Estimated by a model fitted to DFT

compound  functional  remark  W_sep [J/m^2]
trigonal Ta₂C (0001)/α-Li₂O (111) stack  estimated r²SCAN+rVV10  this method failed a lab check: work of separation  1.99
tetragonal ZrS (001)/trigonal CaCd₂P₂ (0001) stack  estimated r²SCAN+rVV10  this method failed a lab check: work of separation  0.62
α-Ta (100)/tetragonal PrOCl (001) stack  estimated r²SCAN+rVV10  this method failed a lab check: work of separation  0.73
body-centered cubic Mo (110)/tetragonal CuAu (001) stack  estimated r²SCAN+rVV10  -  4.15
rhombohedral Ti₅Al₂C₃ (0001)/orthorhombic ZrSi (010) stack  estimated r²SCAN+rVV10  -  4.12
trigonal HfTe₂ (0001)/monoclinic Al₂O₃ (100) stack  estimated r²SCAN+rVV10  this method failed a lab check: work of separation  0.29
face-centered cubic Ag (100)/tetragonal NbAs (101) stack  estimated r²SCAN+rVV10  -  1.95
face-centered cubic Au (110)/cubic Sc₄C₃ (100) stack  estimated r²SCAN+rVV10  this method failed a lab check: work of separation  2.98
monoclinic HfZrO₄ (001) [ferroelectric hafnia (100)]/tetragonal PtS (101) stack  estimated r²SCAN+rVV10  -  0.89
face-centered cubic Pt (111)/cubic LaMg (110) stack  estimated r²SCAN+rVV10  -  4.6
hexagonal PbI₂ (0001) [4H polytype]/orthorhombic Sr₃As₄ (010) stack  estimated r²SCAN+rVV10  -  0.29
rutile-type IrO₂ (110)/orthorhombic YSi (010) stack  estimated r²SCAN+rVV10  -  3.44
tetragonal YB₄ (001)/rhombohedral BaSiF₆ (101̄0) stack  estimated r²SCAN+rVV10  this method failed a lab check: work of separation  0.97
tetragonal Pd₄S (100)/orthorhombic K₂Se₃ (010) stack  estimated r²SCAN+rVV10  this method failed a lab check: work of separation  1.89
P42/ncm AuBr(001) on Fddd Sc2S3(001)  estimated r²SCAN+rVV10  -  0.28
hexagonal Nb₄AlC₃ (0001)/orthorhombic IrSi (011) stack  estimated r²SCAN+rVV10  -  4.23